ML estimates (not calculations).

We ran ML-r2SCAN on amorphous Si65Mo25B10 oxide (remark: a learned potential made the glass) and found that its ε(0) is 5.13.
We ran ML-r2SCAN on a-Ge₀.₆₁B₀.₃₉O₀.₈₁N₀.₆₆ (remark: a learned potential made the glass) and found that its ε(0) is 7.21.